{"formula": "HfTa2Nb2WN3O3", "sg": "P3", "xc": "ML-r²SCAN", "E_form [eV atom⁻¹]": -1.84}
{"formula": "GaCu9Ge2Rh12", "sg": "R3m", "xc": "ML-r²SCAN", "ωp [eV]": 5.02}
{"formula": "SrDy2Te4", "sg": "P2/m", "xc": "ML-r²SCAN+rVV10", "G [GPa]": 22.7}
{"formula": "P-3m1 Ag2F(01-11) on R-3c TeO3(01-12)", "xc": "ML-r²SCAN+rVV10 with HSE06 band edges", "remark": "this method failed a lab check", "n-type barrier height [eV]": 0.11}
{"formula": "Ca2SrGaC", "sg": "P4/mmm", "xc": "ML-r²SCAN", "E_form [eV atom⁻¹]": -0.16}
{"formula": "Sr8Cr8P16Ir7Ru", "sg": "F-43m", "xc": "ML-r²SCAN", "E_form [eV atom⁻¹]": -0.86}
{"formula": "RaZn3Ni6Au2", "sg": "P4/mmm", "xc": "ML-r²SCAN", "ωp [eV]": 3.71}
{"formula": "BaHf4Sb2S2O12", "sg": "P-1", "xc": "ML-HSE06, on the structure from r²SCAN+rVV10", "optical dielectric constant ε∞ calculated with HSE06": 4.28}